# A fitted model's guesses for known or invented materials

Q: What does ML-r2SCAN meta-GGA give for amorphous Ge8Sb92 (remark: a learned potential made the glass)?
A: The static dielectric constant is 33.9.

Q: What does ML-r2SCAN+rVV10 give for amorphous Sb8S83Ge9 (remark: a learned potential made the glass)?
A: The Young's modulus is 12.1 GPa.

Task: estimate the ML-r2SCAN meta-GGA result for a (211) slab of V2CoAl in C2/m.
Answer: work function 4.32 eV

Task: estimate the ML-r2SCAN+rVV10 with HSE06 band edges result for a film of Fm-3m aluminum(111) on F-43m beryllium selenide (110) (remark: this method failed a lab check).
Answer: electron barrier 1.39 eV

Q: What does ML-HSE06 hybrid DFT give for silicon strontium oxide glass (Sr/(Si+Sr) = 0.02) (remark: a learned potential made the glass)?
A: The estimated gap with tail states is 6.07 eV.

Q: What does ML-r2SCAN meta-GGA give for aluminum scandium gallium tantalum oxide glass (Sc/(Al+Sc+Ga+Ta) = 0.27, Ga/(Al+Sc+Ga+Ta) = 0.21, Ta/(Al+Sc+Ga+Ta) = 0.08) (remark: a learned potential made the glass)?
A: The static dielectric constant is 12.9.

Q: What does ML-HSE06 hybrid DFT give for Y2ScP3 in P-3m1?
A: The estimated band gap is 0.00 eV.

Q: What does an ML model of a dielectric-dependent hybrid with spin–orbit coupling give for CaHfO3/BiAl0.5Y0.5O3 on PbHf0.75Ti0.25O3(001) (remark: this method failed a lab check)?
A: The electron barrier from the first layer into the second is -2.26 eV.

Task: estimate the ML-r2SCAN with HSE06's shift result for As–Se–S glass (42 at.% As, 24 at.% Se and 34 at.% S) (remark: a learned potential made the glass; this method failed a lab check).
Answer: estimated Tauc gap 1.78 eV

Task: estimate the ML-r2SCAN+rVV10 with HSE06 band edges result for monolayer TiS3 on ZrC(100) (remark: this method failed a lab check).
Answer: electron barrier 0.17 eV

Task: estimate the ML-r2SCAN meta-GGA result for amorphous SiO2/HfO2 with an oxide layer of Tm, at 10.9×10¹⁴ cations/cm² (remark: a learned potential made the glass; this method failed a lab check; the HfO2 is largely crystalline).
Answer: threshold shift -0.244 V

Q: What does ML-r2SCAN+rVV10 give for K5Dy5Se6S4 in Cmmm (remark: without LO-TO splitting)?
A: The highest zone-center phonon frequency is 297 cm-1.

Q: What does ML-r2SCAN+rVV10 give for monolayer HfS2 on Ru(11-20)?
A: The unrelaxed work of separation is 2.78 J/m².

Q: What does ML-r2SCAN+rVV10 give for amorphous Si75La16Y9 oxide (remark: a learned potential made the glass)?
A: The formation energy is -3.18 eV/atom.

Q: What does an ML model of a dielectric-dependent hybrid with spin–orbit coupling give for KTa0.25Sb0.75O3/SrHf0.5Ge0.5O3 on YInO3(001) (remark: this method failed a lab check)?
A: The electron barrier from the first layer into the second is 3.95 eV.

Q: What does ML-HSE06 with spin–orbit coupling give for Al0.3125Ga0.6875N/In0.3125Al0.6875N on Al0.75Ga0.25N(0001) (remark: this method failed a lab check)?
A: The electron barrier from the first layer into the second is -0.68 eV.

Task: estimate the ML-r2SCAN meta-GGA result for Ca3Bi2Se6 in P-4.
Answer: shear modulus 19.7 GPa

Q: What does ML-r2SCAN+rVV10 give for Al–B–C–H glass (9 at.% Al, 4 at.% B, 69 at.% C and 18 at.% H, ρ = 2.623 g/cm³) (remark: a learned potential made the glass)?
A: The Young's modulus is 349 GPa.

Q: What does ML-r2SCAN+rVV10 with HSE06 band edges give for P42/mnm germanium dioxide (110) deposited on P63/m actinium bromide (11-20)?
A: The valence offset (film less substrate) is -1.03 eV.

Task: estimate the ML-RPBE result for a (210) slab of TaInCu5TcPd2 in Pnma.
Answer: adsorption energy of O by RPBE -0.96 eV

Task: estimate the ML model of a learned potential result for Ge–Sb–Se glass (37 at.% Ge, 14 at.% Sb and 49 at.% Se).
Answer: density 4.84 g/cm³

Q: What does an ML model of a learned potential give for strontium silicon aluminum oxide glass (Si/(Sr+Si+Al) = 0.26, Al/(Sr+Si+Al) = 0.25)?
A: The density is 3.63 g/cm³.

Task: estimate the ML-DD-r2SCANH with spin-orbit coupling result for KBiO2 in C2/c.
Answer: estimated band gap 3.58 eV

Task: estimate the ML-r2SCAN meta-GGA result for the (110) surface of Ca5Lu4Ge10 in Cmmm.
Answer: work function 3.29 eV

Task: estimate the ML-r2SCAN+rVV10 result for P-3m1 lanthanum oxyselenide (01-11)/I-42m copper zinc germanium sulfide (001) (remark: this method failed a lab check).
Answer: work of separation 0.72 J/m²

Q: What does ML-r2SCAN+rVV10 with HSE06 band edges give for a film of Cmcm BaPd(010) on R-3 antimony triiodide (0001) (remark: this method failed a lab check)?
A: The electron barrier is 0.22 eV.

Q: What does ML-r2SCAN meta-GGA give for MoMnFe in R-3m?
A: The plasma frequency is 2.01 eV.

Task: estimate the ML-r2SCAN meta-GGA result for Sn dissolved in Co (hcp) at 650 K.
Answer: free energy of segregation to grain boundaries -0.56 eV

Task: estimate the ML-r2SCAN with HSE06's shift result for aluminum hafnium titanium oxide glass (Hf/(Al+Hf+Ti) = 0.37, Ti/(Al+Hf+Ti) = 0.04) (remark: a learned potential made the glass; this method failed a lab check).
Answer: estimated Tauc gap 4.53 eV

Q: What does ML-r2SCAN meta-GGA give for CaScB12 in P4/mmm?
A: The plasma frequency is 3.52 eV.

Q: What does ML-r2SCAN with HSE06 band edges give for a barium-on-calcium substitution in Ca3Ti2O7 in Cmc21 (in the growth that favours it most) (remark: further charges may be stable)?
A: The formation energy with Fermi level in mid gap is 0.87 eV.

Q: What does ML-r2SCAN meta-GGA give for a neutral oxygen vacancy in CaGa3Mo4O12 in Pm (O-rich)?
A: The formation energy is 4.78 eV.